Machine-learning estimates for real and hypothetical materials (not first-principles results)

According to ML-r2SCAN, a (1 1 1)-oriented La surface in Fm-3m, no. 225 has an adsorption energy of S by r2SCAN of -3.72 eV.
At the ML model of the study of a defect (r²SCAN, against HSE06's band edges) level, a Si atom occupying an Al lattice site (SiAl) in GaAl2P3 in Cc, no. 9 (remark: further charges may be stable) shows a defect's formation energy in mid-gap, under the growth that favours it of -0.05 eV.
According to ML-r2SCAN, a (1 0 0)-oriented Li2Ag5Cd surface in Pbam, no. 55 has a work function of 3.83 eV.
At the ML-r2SCAN level, a (1 1 0)-oriented BiPtS surface in P2_13, no. 198 shows a surface energy of 0.57 J/m2.
According to ML-r²SCAN+rVV10, Ta2AlC(0001)/LaCuOSe(101), coincidence cell 2 (remark: this method failed a lab check) has a work of separation of 2.17 J/m².
According to ML-r2SCAN, a neutral Sc-site vacancy (VSc) in Sc2Ti2GeSi in P4mm, no. 99 (Sc-rich growth conditions) has a formation energy of 3.31 eV.
According to ML-r²SCAN+rVV10, GdPSe2S2 in P-1, no. 2 has a bulk modulus of 24.2 GPa.
At the ML-r²SCAN+rVV10 level, a-In–Ge–Te (48 at.% In, 19 at.% Ge and 33 at.% Te) (remark: a learned potential made the glass) shows a formation energy of -0.12 eV/atom.
At the ML-HSE06 level, TlCu7O12 in Im-3, no. 204 shows a predicted band gap of 1.39 eV.
According to ML-r2SCAN, LiCuTe in P4/nmm, no. 129 has an electronic permittivity by r2SCAN of 8.1.
At the ML-RPBE level, a (1 1 0)-oriented body-centered cubic Ge surface in Im-3m, no. 229 shows an adsorption energy of O by RPBE of 0.26 eV.
At the ML-DD-r²SCANH with spin-orbit coupling level, SrRuH8 in I4mm, no. 107 shows a predicted band gap of 5.23 eV.
At the ML-r2SCAN level, Zr4YSi in I422, no. 97 shows a plasma frequency of 2.56 eV.
At the ML-r2SCAN level, a (0 0 1)-oriented Al2Zn3Cr2Ga2Se12 surface in P2_12_12_1, no. 19 shows a surface energy of 0.46 J/m2.
According to ML-r²SCAN+rVV10, PdSiS in Pca2_1, no. 29 (remark: without LO-TO splitting) has a highest zone-center phonon of 471 cm-1.
According to an ML model of the study of adsorption in HSE06+D4 (starting from r²SCAN's structures), the (100) surface of Sr4BiTe3 in Pm-3m has an adsorption energy of CO by HSE06+D4 of -0.78 eV.
According to ML-r²SCAN+rVV10 with HSE06 band edges, the MgI2(0001)/rhombohedral GeTe(11-20) heterojunction has a valence offset (film less substrate) of -2.11 eV.
According to ML-r2SCAN, Nb6TeN in R32, no. 155 has a resistivity at 300 K of 87 μΩ cm.
At the ML-r²SCAN+D3 level, amorphous As27Se42Te31 (remark: a learned potential made the glass) shows a predicted gap without tail states of 1.26 eV.
At the ML-HSE06+SOC level, the Ge/MgSe0.1875S0.8125 interface on InP(001) (remark: this method failed a lab check) shows a hole barrier from the first layer into the second of 2.48 eV.
According to ML-r2SCAN, Mg6Sc3In3N2 in I4mm, no. 107 has a mean linear thermal expansion at 300 K of 14.0 ppm/K.
At the ML-r2SCAN level, the (110) surface of Mg5SePo4 in I4/mmm shows a surface energy of 0.23 J/m2.
At the ML-r²SCAN+rVV10 level, Ca2Fe8Te3O9 in Cmcm shows a predicted band gap of 0.14 eV.
According to ML-HSE06+SOC, the Ga0.25In0.75As/Ga0.375Al0.625Sb interface on InAs(001) (remark: this method failed a lab check) has an electron barrier from the first layer into the second of 1.34 eV.